These calculated values have been blurred a little, so none is exact

At the approximate HSE06 level, Mg on the Ga site in monoclinic Ga2O3 shows a 0/-1 charge-state transition energy above the VBM of 1.35 eV.

At the approximate HSE06 level, Ga on Al's site next to Ga on Al's site in α-Al2O3 shows a thermodynamic +1/0 level above the valence band of 0.2 eV.

According to approximate HSE06, the 1NN complex of C on the O sublattice with Ga at a site normally held by In in bixbyite In2O3 [Ia-3] has a ε(+3/+2) − E_V of 2.09 eV.

According to approximate HSE06, the Mg_Si-K_i pair in α-quartz SiO2 [P3221] (remark: the host may rearrange around Mg_Si–K_i(-3); Mg_Si–K_i(-3) may not be converged; at or just beyond a band edge in HSE06) has a ε(-1/-3) − E_V of 7.72 eV.

At the approximate HSE06 level, a complex of a single N interstitial and Ti on the Hf sublattice at nearest-neighbour separation in monoclinic HfO2 (remark: Ti_Hf–N_i can rearrange into a lower defect) shows a +2/+1 level relative to the VBM of 1.93 eV.

At the approximate HSE06 level, a B atom occupying a Be site paired with a F atom occupying an O site in bromellite (BeO) (remark: B_Be–F_O can rearrange into a lower defect) shows a ε(+2/+1) − E_V of 5.55 eV.

At the approximate HSE06 level, carbon in place of one nitrogen atom in wurtzite AlN [P63mc] (remark: C_N(+5) may not be converged; C_N(+4) may not be converged) shows a thermodynamic charge transition level (+5/+4) from the valence band of -0.31 eV.

According to approximate HSE06, La on the Zr site in monoclinic ZrO2 [P21/c] (remark: the host may rearrange around La_Zr(+1); the host may rearrange around La_Zr(+2)) has a +2/+1 ionization level above the VBM of -0.03 eV.

At the approximate HSE06 level, the first-neighbour pair formed by a single O vacancy and the V_O defect in Si2N2O [Cmc21] (remark: v_O–v_O(+4) may not be converged) shows a (+4/+2) level measured from the valence band maximum of 0.34 eV.

According to approximate HSE06, F substituting for C in the first coordination shell of N substituting for C in 4H-SiC has a +2/0 ionization level above the VBM of 2.46 eV.

At the approximate HSE06 level, a vacancy on the Si sublattice and interstitial H side by side in zircon (ZrSiO4) (remark: the host may rearrange around v_Si–H_i(+1); the host may rearrange around v_Si–H_i(0)) shows a +1/0 level relative to the VBM of 2.61 eV.

At the approximate HSE06 level, the V_Hf defect and the O vacancy side by side in HfSiO4 [I41/amd] (remark: the host may rearrange around v_Hf–v_O(+3); v_Hf–v_O(+3) may not be converged; the host may rearrange around v_Hf–v_O(+2)) shows a position of the +3/+2 level above the VBM of 0.67 eV.

According to approximate HSE06, Sn on Si's site next to Te on Si's site in silicon has a ε(+1/0) − E_V of 1.02 eV.

According to approximate HSE06, substitutional Ta on the Sn site and Zn substituting for Sn side by side in rutile SnO2 has a location of ε(+1/0) above the valence band edge of 0.08 eV.

At the approximate HSE06 level, substitutional magnesium on the hafnium sublattice next to an extra, interstitial hydrogen atom in HfZrO4 [Pc] (an ordered alloy) (remark: the host may rearrange around Mg_Hf–H_i(+1)) shows a (+1/-1) level measured from the valence band maximum of 1.55 eV.

According to approximate HSE06, a C atom occupying a N site paired with the Ga vacancy in wurtzite GaN (remark: C_N–v_Ga(0) can rearrange into a lower defect; C_N–v_Ga can rearrange into a lower defect) has a thermodynamic 0/-3 level above the valence band of 2.31 eV.

At the approximate HSE06 level, a single Si atom replacing La next to the Zr_La substitutional defect in hexagonal La2O3 (remark: the host may rearrange around Si_La–Zr_La(+3)) shows a E(+3/+2) − E_VBM of 0.52 eV.

At the approximate HSE06 level, interstitial H adjacent to Si at a site normally held by Ge in diamond-cubic Ge [Fd-3m] shows a transition level above valence band (+1/-1) of 0.14 eV.

According to approximate HSE06, one Zr atom in place of a host Sc atom adjacent to a single Sc vacancy in C-type Sc2O3 (remark: at or just beyond a band edge in HSE06) has a -2/-4 level, VBM-referenced of 5.9 eV.

According to approximate HSE06, a nearest-neighbor pair of a F atom at an interstitial site and a Ca vacancy in CaF2 [Fm-3m] (remark: v_Ca–F_i(-3) may not be converged) has a ε(-2/-3) − E_V of 2.83 eV.

At the approximate HSE06 level, a nearest-neighbor pair of Si in place of one Y atom and N replacing an O atom in bixbyite Y2O3 shows a 0/-2 level relative to the VBM of 5.34 eV.